Machine-learning estimates (not simulated directly).

| crystal | space group | theory | largest thickness coupling k2 [%] |
|---|---|---|---|
| Y3In4Te6AsS3 | Pmn2_1 | ML-r²SCAN | 0.5 |
| Cu4SiS4 | I-42m | ML-r²SCAN | 0.2 |
| La3AuGeSe7 | P63 | ML-r²SCAN | 1.6 |
| In4Ge3O12 | P1 | ML-r²SCAN | 2.8 |
| Ag3VTe2S2 | Cmm2 | ML-r²SCAN | 1.4 |
| MgBeSe2 | Cm | ML-r²SCAN | 0.3 |
| Cu3TaTe2S2 | Cmm2 | ML-r²SCAN | 0.8 |
| Na2BeSi2O6 | Fdd2 | ML-r²SCAN | 4.6 |
| C11H12F2O4 | P1 | ML-r²SCAN | 3.6 |
| TeP10 | Cmc2_1 | ML-r²SCAN | 2.0 |
| Fe2NiSbO6 | P1 | ML-r²SCAN+U and HSE06 | 1.4 |
| NaS(CO3)(OH) | Pc | ML-r²SCAN | 6.1 |
| KZn2(BO3)F2 | R32 | ML-r²SCAN | 0.4 |
| Ga2NP | I-42d | ML-r²SCAN | 0.3 |
| ordered Mg0.2Zn0.8S | R3m | ML-r²SCAN+rVV10 and r²SCAN | 0.4 |
| Mg4O7F5 | P1 | ML-r²SCAN+U and HSE06 | 1.7 |